Machine-learning estimates, not calculations

{"formula": "tetragonal Rb2CaH4(001)/cubic GaSb(110) junction", "xc": "ML-predicted r²SCAN+rVV10", "work of separation [J/m²]": 0.27}
{"formula": "Pm-3m HoTl(110) on I4/m Nb5Te4(100)", "xc": "ML-predicted r²SCAN+rVV10", "work of separation [J/m²]": 1.06}
{"formula": "hexagonal LiPd(10-11)/cubic RuAl(111) junction", "xc": "ML-predicted r²SCAN+rVV10", "work of separation [J/m²]": 3.12}
{"formula": "cubic RuAl(100)/cubic YH2(110) junction", "xc": "ML-predicted r²SCAN+rVV10", "work of separation [J/m²]": 3.34}
{"formula": "hexagonal TaB2(10-11)/monoclinic CaGa4O7(20-1) junction", "xc": "ML-predicted r²SCAN+rVV10", "remark": "this method failed a lab check: work of separation", "work of separation [J/m²]": 1.25}
{"formula": "I4/mcm Cr5B3(112) on R-3m RbTbSe2(0001)", "xc": "ML-predicted r²SCAN+rVV10", "remark": "this method failed a lab check: work of separation", "work of separation [J/m²]": 0.72}
{"formula": "hexagonal Ti(0001)/tetragonal LaOF(100) junction", "xc": "ML-predicted r²SCAN+rVV10", "remark": "this method failed a lab check: work of separation", "work of separation [J/m²]": 1.55}
{"formula": "orthorhombic FeB(210)/cubic LiF(100) junction", "xc": "ML-predicted r²SCAN+rVV10", "remark": "this method failed a lab check: work of separation", "work of separation [J/m²]": 0.45}